{"formula": "MoSeS", "sg": "P3̄m1, No. 164", "case": "molybdenum-site manganese", "xc": "ML-r2SCAN+rVV10 with HSE06 band edges", "remark": "further charges may be stable", "transition level above valence band (0/-1) [eV]": 0.79}
{"formula": "(001) NdAlBi₂ surface", "sg": "C222₁, No. 20", "xc": "ML-r2SCAN+rVV10", "surface energy [J/m2]": 0.86}
{"formula": "a-HfO₂ with an Os₃Ta overlayer", "xc": "ML-r²SCAN", "remark": "a learned potential made the glass", "unrelaxed work of separation [J/m²]": 2.88}
{"formula": "amorphous Co₆₄B₃₃Zr₃", "xc": "ML-r²SCAN", "remark": "a learned potential made the glass; the modulus is about 15% above a fully relaxed glass's", "Young's modulus [GPa]": 210}
{"formula": "SrRh(NO₄)F₂", "sg": "P2₁/c, No. 14", "case": "at a temperature of 300 K", "xc": "ML-r2SCAN+U", "isotopically pure lattice thermal conductivity [W/(m K)]": 1.41}
{"formula": "ZrRuRhSn₂", "sg": "Pmm2, No. 25", "xc": "ML-r²SCAN", "bulk modulus [GPa]": 149}
{"formula": "AgZn₂GaTe₄", "sg": "I4̄2m, No. 121", "case": "neutral gallium vacancy, Ga-rich", "xc": "ML-r2SCAN+rVV10", "formation energy [eV]": 2.78}
{"formula": "1L-SnS contacted by Ru(0001)", "xc": "ML-r2SCAN+rVV10", "unrelaxed work of separation [J/m²]": 2.34}